Learned estimates of DFT results for possibly hypothetical materials (not simulated directly):

When Te on the Se site in Ag3Se3TeV (#160) (under the most favorable growth conditions for the defect) is calculated with ML-r2SCAN+rVV10 with HSE06 band edges (remark: further charges may be stable), the defect formation energy at mid-gap is 0.09 eV.

When monolayer Bi2Se3 on Ag(110) is calculated with ML-r2SCAN+rVV10 with HSE06 band edges (remark: this method failed a lab check), the barrier height ΦBn is -0.89 eV.

We ran ML-r2SCAN on potassium cobalt cadmium fluoride (K3Co2CdF9) (#164) and found that its formation enthalpy is -2.62 eV/atom.

We ran ML-r2SCAN+rVV10 on a neutral Ag vacancy in Ag2O2SeSn (#36) (Ag-rich regime) and found that its E_form is 0.55 eV.